These calculated values have been blurred a little, so none is exact

monoclinic ordered Hf0.5Zr0.5O2 (space group Pc), La_Zr-Sc_Hf associate, chemically ordered alloy; approximate HSE06 (remark: the host may rearrange around La_Zr–Sc_Hf(+2); the host may rearrange around La_Zr–Sc_Hf(+1)); transition level ε(+2/+1) measured from the VBM 0.43 eV
α-Al2O3 (space group R-3c), C_O-Ti_Al associate; approximate HSE06; association energy (C_O′′ + Ti_Al^{×} ⇌ (C_O-Ti_Al)′′, positive means attraction) 0.35 eV
wurtzite GaN (space group P6_3mc), Li_Ga-Si_Ga associate; approximate HSE06; transition level ε(0/−1) measured from the VBM 0.92 eV